- Y2ZnTiO6 (No. 14), (010) slab, from the bulk band edges: ML-hybrid DFT (HSE06) E_vac − E_VBM 7.35 eV
- CaMg2Ga2N4 (No. 8): ML-HSE06 with spin-orbit coupling where it matters, over all directions electron effective mass m* 0.251 m_e
- Ti2NO (No. 87): ML-DFT (r2SCAN) ΔHf -2.29 eV atom⁻¹
- a-SiO2/promethium oxide/a-HfO2 heterostructure with an interlayer cation sheet density of 3.6×10¹⁴ cm⁻²: ML-DFT (r2SCAN) (remark: a learned potential made the glass; this method failed a lab check; the HfO2 is largely crystalline) ΔVth -0.546 V
- La2Zn3 (No. 71), (110) slab: ML-DFT (r2SCAN) surface energy γ 0.90 J/m2
- Zr6CdSi (No. 210): ML-DFT (r2SCAN) modulus of rigidity 46.8 GPa
- monolayer ZrNCl supported on Nb2CS2: ML-r2SCAN+rVV10 with HSE06 band edges (remark: this method failed a lab check) n-type barrier height 1.11 eV
- amorphous Si–Zr–Mg–O (19.5 at.% Si, 9.6 at.% Zr, 6.4 at.% Mg and 64.5 at.% O): ML-DFT (r2SCAN) (remark: a learned potential made the glass) low-frequency dielectric constant 8.6
- MnAlW2O8 (P-1): ML-r2SCAN+U hole effective mass 11.2 m_e
- NaLaSn2Te2O12 (No. 149): ML-hybrid DFT (HSE06) estimated bandgap 4.56 eV
- La2PtGe3 (No. 69): ML-DFT (r2SCAN) resistivity ρ at 300 K 74 uOhm cm
- monolayer WSi2N4 supported on As(0001): ML-r2SCAN+rVV10 with HSE06 band edges (remark: this method failed a lab check) n-type barrier height 1.50 eV
- TiS2 (No. 164), substitutional Nb impurity at the Ti site: ML-hybrid DFT (HSE06) (remark: further charges may be stable) (0/+) defect level above the top of the valence band 0.48 eV
- MgIr2 (No. 63): ML-DFT (r2SCAN) ΔHf -0.26 eV atom⁻¹
- TiNbTc (No. 156): ML-DFT (r2SCAN) mean linear CTE at 300 K 6.4 ppm/°C
- Ga0.125In0.875As/In0.5Al0.5As0.875Sb0.125 grown on InP(001): ML-HSE06 + spin-orbit coupling (remark: this method failed a lab check) CBO (second layer relative to the first layer) 0.66 eV
- Zn7NiO8 (No. 123), Zn vacancy hopping, ion charge: 2, path: the easiest: ML-HSE06 on a learned potential's paths Em 0.97 eV
- Pd14InAu (No. 38): ML-hybrid DFT (HSE06) estimated bandgap 0.00 eV
- Y8In4Ga16Cu9Pd3 (No. 42): ML-DFT (r2SCAN) ΔHf -0.55 eV atom⁻¹
- In2Pd5Sb2 (No. 123): ML-DFT (r2SCAN) ΔHf -0.41 eV atom⁻¹
- TiAl3–c-BN(001) interface: ML-r2SCAN with HSE06 band edges (remark: this method failed a lab check) n-type barrier height 2.89 eV
- amorphous ZnWB (atomic ratio Zn:W:B = 61:15:24): ML-DFT (r2SCAN) (remark: a learned potential made the glass; the modulus is about 15% above a fully relaxed glass's) elastic modulus (E) 115 GPa
- LiBF4 (P3121), (0001) surface: ML-r2SCAN+rVV10 surface energy γ 0.32 J/m2
- W(100) (Im-3m) on CdS(110) (F-43m): ML-r2SCAN+rVV10 with HSE06 band edges (remark: this method failed a lab check) n-type barrier height 0.03 eV